Calculated results with some random noise added

According to approximate HSE06, Mg in place of one Zn atom paired with substitutional N on the O sublattice in crystalline InGaZnO4, with Ga and Zn ordered in rows has a E_B (neutral) of 0.26 eV.
According to approximate HSE06, the Zr_Hf substitutional defect and La substituting for Hf on neighbouring sites in o-HfO2 (Pca21) (remark: the host may rearrange around La_Hf–Zr_Hf(+2); the host may rearrange around La_Hf(+2)) has a complex binding energy, La_Hf(+2) + Zr_Hf(0) → La_Hf–Zr_Hf(+2) of -0.08 eV.
At the approximate HSE06 level, fluorine at a tellurium site paired with a missing cadmium atom in cubic CdTe shows an energy gain upon F_Te(+1) + v_Cd(0) → F_Te–v_Cd(+1) of 0.51 eV.
At the approximate HSE06 level, O in place of one C atom paired with a V_Si vacancy in 4H-SiC (remark: v_Si can rearrange into a lower defect) shows a binding energy (positive if they attract) (O_C(0) + v_Si(-1) → O_C–v_Si(-1)) of 5.29 eV.
According to approximate HSE06, a complex of Mg at a Hf site and N replacing an O atom in HfZrO4 (Pc) (an ordered alloy) (remark: the host may rearrange around Mg_Hf–N_O(0)) has a pair binding energy at total charge 0 of 1.55 eV.
According to approximate HSE06, the first-neighbour pair formed by one C atom in place of a host N atom and Ca occupying one Ga site in wurtzite GaN (remark: C_N–Ca_Ga(+4) may not be converged; the host may rearrange around C_N(+3)) has a binding energy (positive if they attract) (C_N(+3) + Ca_Ga(+1) → C_N–Ca_Ga(+4)) of 3.48 eV.
At the approximate HSE06 level, a C atom occupying a N site next to an O atom at an interstitial site in β-Si3N4 shows a binding energy in the neutral charge state of 1.61 eV.
At the approximate HSE06 level, substitutional Al on the Si site immediately neighbouring Al occupying one Si site in zircon (ZrSiO4) shows a binding energy associated with Al_Si(-1) + Al_Si(-1) → Al_Si–Al_Si(-2) of -0.17 eV.
According to approximate HSE06, a complex of N replacing a Si atom and substitutional Zn on the Si sublattice in c-Si has a binding energy (positive if they attract) (between neutral defects) of 1.97 eV.
At the approximate HSE06 level, an O atom occupying a P site paired with a V_Ga vacancy in zinc-blende GaP (remark: v_Ga can rearrange into a lower defect) shows a reaction energy gain for O_P(+1) + v_Ga(-1) → O_P–v_Ga(0) of 2.14 eV.
According to approximate HSE06, the first-neighbour pair formed by Sn substituting for C and the C_i defect in cubic diamond (C) (remark: Sn_C–C_i(0) may not be converged) has a binding energy of the complex formed via Sn_C(0) + C_i(0) → Sn_C–C_i(0) of 2.21 eV.
At the approximate HSE06 level, a complex of germanium in place of one gallium atom and hafnium replacing a gallium atom in β-Ga2O3 shows a binding energy (positive if they attract) (Ge_Ga(+1) + Hf_Ga(+1) → Ge_Ga–Hf_Ga(+2)) of -0.73 eV.
According to approximate HSE06, a complex of a Cl atom occupying an O site and substitutional Zn on the Al sublattice in α-Al2O3 has a binding energy (positive if they attract) (Cl_O(+1) + Zn_Al(+1) → Cl_O–Zn_Al(+2)) of 0.55 eV.
According to approximate HSE06, a complex of a missing selenium atom and a H_i interstitial in cubic ZnSe has an equilibrium binding energy at mid-gap of 2.09 eV.
According to approximate HSE06, Hf in place of one Si atom next to S on the O site in α-quartz SiO2 has a charge-neutral pair binding energy of 0.19 eV.
At the approximate HSE06 level, the P_Se-V_W pair in 2H-WSe2 (remark: P_Se–v_W can rearrange into a lower defect) shows a pair binding energy (P_Se(-1) + v_W(-1) → P_Se–v_W(-2)) of 0.02 eV.
According to approximate HSE06, substitutional Ge on the Zr site adjacent to substitutional Ge on the Zr site in monoclinic ZrO2 has a neutral-state association energy of 0.9 eV.
According to approximate HSE06, the V_Zn defect and the Sn-on-Zn substitution side by side in wurtzite ZnO has an energy released by the reaction Sn_Zn(+2) + v_Zn(-2) → Sn_Zn–v_Zn(0) of 2.48 eV.
At the approximate HSE06 level, a nearest-neighbor pair of a missing O atom and substitutional Cl on the O sublattice in Cu2O (Pn-3m) (remark: the host may rearrange around Cl_O(-1)) shows a binding energy (positive if they attract) (Fermi level at the conduction band's bottom) of 0.19 eV.
According to approximate HSE06, N occupying one O site paired with substitutional B on the Si site at nearest-neighbour distance in orthorhombic Si2N2O has a complex binding energy, B_Si(0) + N_O(+1) → B_Si–N_O(+1) of 1.36 eV.
According to approximate HSE06, the As_Ge-Bi_Ge pair in diamond-cubic Ge has an energy gain upon As_Ge(+1) + Bi_Ge(+1) → As_Ge–Bi_Ge(+2) of -0.2 eV.
According to approximate HSE06, a single O vacancy paired with the Mg vacancy at nearest-neighbour distance in B1 MgO has a binding energy, neutral complex from neutral partners of 7.19 eV.
According to approximate HSE06, Zr on the Sc sublattice paired with one F atom in place of a host O atom at nearest-neighbour distance in bixbyite Sc2O3 has an association energy for F_O(+1) + Zr_Sc(+1) → F_O–Zr_Sc(+2) of -0.31 eV.
According to approximate HSE06, scandium replacing an aluminum atom beside scandium in place of one aluminum atom in wurtzite AlN has a binding energy (positive if they attract) (Fermi level at the conduction band's bottom) of 0.09 eV.